{"compound": "SrGe on AlGaN2(10-10)", "method": "ML-r²SCAN with HSE06 band edges", "remark": "this method failed a lab check", "ΦBn [eV]": 1.61}
{"compound": "Ga(010) bonded to BaWO4(001)", "method": "ML-r²SCAN+rVV10", "remark": "this method failed a lab check", "reversible work per unit area to separate the interface into two free surfaces [J/m^2]": 0.48}